These calculated values have been blurred a little, so none is exact

As on N's site next to P on N's site in wurtzite GaN (P63mc) was studied in approximate HSE06, where its transition level above valence band (+1/0) equals 2.04 eV.
The V_Zn-H_i pair in zinc-blende ZnSe (F-43m) was studied in approximate HSE06 (remark: the host may rearrange around v_Zn–H_i(+1); the host may rearrange around v_Zn(+1)), where its binding energy when E_F lies at the valence band's top equals 1.18 eV.
The nearest-neighbour pair of one Al atom in place of a host Zr atom and a vacancy left by a missing O atom in HfZrO4 (Pc) (an ordered alloy) was studied in approximate HSE06, where its binding energy of the 0 complex equals 0.75 eV.
Substitutional Y on the La site as a nearest neighbour of one N atom in place of a host O atom in A-La2O3 was studied in approximate HSE06 (remark: the host may rearrange around N_O–Y_La(+3); the host may rearrange around N_O–Y_La(+2)), where its position of the +3/+2 level above the VBM equals 1.8 eV.
C on O's site next to a vacancy of O in α-Al2O3 (R-3c) was studied in approximate HSE06 (remark: the host may rearrange around C_O–v_O(-2); the host may rearrange around C_O–v_O(-3); a lower state of C_O–v_O(-3) may be missing), where its location of ε(-2/-3) above the valence band edge equals 8.37 eV.
Within approximate HSE06, the O_C-Sc_Si complex in 4H-SiC (P63mc) is found to have a binding energy associated with O_C(+1) + Sc_Si(-1) → O_C–Sc_Si(0) of 2.56 eV.
Within approximate HSE06, substitutional Mg on the Ga site paired with substitutional Ca on the Ga site at nearest-neighbour distance in β-Ga2O3 (C2/m) (remark: the host may rearrange around Ca_Ga–Mg_Ga(+1)) is found to have a E(+1/0) − E_VBM of 0.69 eV.
Mobile interstitial B carrying total charge -1 in AlAs (zinc-blende) was studied in approximate r2SCAN, where its kinetic barrier to long-range diffusion (in all three dimensions) equals 1.05 eV.
The Sc-on-Hf substitution directly beside a single Si atom replacing Hf in HfO2 (Pca21) was studied in approximate HSE06 (remark: the host may rearrange around Sc_Hf–Si_Hf(+1)), where its +1/0 charge-state transition energy above the VBM equals 1 eV.
A complex of an Al atom occupying a Zr site and a V_O vacancy in monoclinic ZrO2 was studied in approximate HSE06, where its binding energy with pair and constituents neutral equals 3.37 eV.
Within approximate HSE06, N at a site normally held by O immediately neighbouring a vacancy on the Mg sublattice in rock-salt MgO (remark: N_O–v_Mg can rearrange into a lower defect) is found to have a complex binding energy for total charge +1 of 3.86 eV.
Within approximate HSE06, a C_O substitution beside Al at an In site in bixbyite In2O3 (Ia-3) (remark: Al_In–C_O(+6) may not be converged; C_O(+6) may not be converged) is found to have a binding energy (positive if they attract) (Fermi level at the host's own trapped hole's level) of 0.86 eV.